# Output of a DFT surrogate for known or invented materials

Compound; Symmetry; Theory; Estimated band gap [eV]
orthorhombic La4Si4SbIr3Ru2; Cmmm, #65; ML-HSE06; 0.00
triclinic K4Li4Mg3MnP8O28; P1, #1; ML-HSE06; 5.25
orthorhombic Sr2BiAlS5; Cmc2_1, #36; ML-HSE06; 2.75
monoclinic Li2SnZnS4; Cm, #8; ML-HSE06; 2.51